These calculated values have been blurred a little, so none is exact

silicon, Te on Si's site next to Te on Si's site; approximate HSE06; depth of the +1/0 level below the CBM: -0.08 eV
wurtzite GaN (P63mc), nearest-neighbor pair of Ge in place of one Ga atom and a Fe_Ga substitution; approximate HSE06; transition level below conduction band (+1/0): 0.71 eV
c-BN, B vacancy; approximate HSE06; transition level below conduction band (-1/-2): 3.42 eV
low quartz (SiO2), Mg on the Si sublattice and the C_Si substitutional defect on neighbouring sites; approximate HSE06 (remark: C_Si–Mg_Si can rearrange into a lower defect); ε(0/-1) measured down from the conduction band edge: 4.72 eV
zinc-blende CdTe (F-43m), Ag in place of one Cd atom; approximate HSE06; transition level below conduction band (0/-1): 1.39 eV
Hf0.5Zr0.5O2 in hafnia's polar orthorhombic form, with Hf and Zr in alternate (001) planes, fluorine at an oxygen site; approximate HSE06; +1/0 thermodynamic level below the CBM: 0.34 eV
monoclinic ZrO2, N_O-Si_Zr pair; approximate HSE06; transition level below conduction band (+2/-1): 3.07 eV
monoclinic HfO2 (P21/c), complex of Sc at a Hf site and interstitial Cu; approximate HSE06; depth of the 0/-2 level below the CBM: 0.96 eV
4H-SiC (P63mc), carbon interstitial; approximate HSE06; 0/-1 transition level relative to the CBM (downward): 0.67 eV
β-Ga2O3, Ge on Ga's site next to Ge on Ga's site; approximate HSE06 (remark: at or just beyond a band edge in HSE06); depth of the +2/0 level below the CBM: -0.34 eV
HfSiO4 (I41/amd), aluminum atom occupying a silicon site next to a vacancy on the oxygen site; approximate HSE06; charge transition level (-2/-3) below the conduction band minimum: 0.42 eV